Estimates, from a fitted model

# ML-estimated formation enthalpy [eV/atom]; ML-estimated volume per atom [Å^3]; ML-estimated highest phonon frequency [cm-1]
ReHO4 | -1.43 13.43 1888
Cd3N2 | 0.25 15.48 470
CoGe2KO6 | -1.88 12.98 891
AlSb2 | -0.16 26.9 279
Nd3YCrP6 | -1.33 20.7 379
Zn4Cu5Se3S18 | -0.36 19.77 445
CoH (cobalt monohydride) | 0.01 6.49 918
Cs2LiCoCl6 | -1.81 26.7 320
Al1.0555GeMn3.1665 | -0.24 13.93 377
Zn2Os3O8 (C2/c) | -1.27 11.04 702
Ce0.3La0.7Rh | -0.74 22.4 180
FeN0.97O0.03 | -0.23 9.87 602
HfNi2Au2 | -0.46 14.98 253
ZrNF (zirconium nitride fluoride) | -2.80 12.38 678
Te4Pt3Au3 | -0.16 22.0 187
Rb2PdI4 (P4/mmm, #123) | -1.10 45.3 196